Properties predicted by machine learning for real and hypothetical materials (not first-principles results):

ML-r²SCAN+U shifted to the HSE06 gap run on CrO₆SeSr (P312) finished: zero-frequency electronic refractive index = 1.99
ML-r²SCAN with HSE06 band edges run on YAu on c-BN(110) (remark: this method failed a lab check) finished: Schottky barrier Φp = 3.20 eV
ML-r²SCAN shifted to the HSE06 gap run on BaIn₂NaO₁₂P₃ (C2/c) finished: Abbe number Vd = 67
ML-r2SCAN run on LaSnZr (P6₃/mmc) finished: DOS(EF) = 0.81 per eV per atom
ML-r2SCAN run on CuIn₃Sr₄ (Pmm2) finished: CIE 1976 lightness = 77.7
ML-r2SCAN run on AlCu₂Ta (Fm3̄m), (100)-oriented surface finished: mean tensile surface stress (τ11 + τ22)/2 = 2.95 N/m
ML-HSE06 run on AgBaErTe₃ (P2₁/c) (remark: 4f levels left out) finished: estimated band gap including spin-orbit coupling = 1.14 eV
ML-r²SCAN+rVV10 shifted to the HSE06 gap run on MoNd₂O₁₂Te₃ (Pnma) (remark: 4f levels left out) finished: estimated onset energy in excess of the band gap Eg = 0.181 eV